The (1 1 0) facet of ErB2C2 (P4/mbm) was studied in ML-DFT (PBEsol), where its electron work function equals 2.85 eV.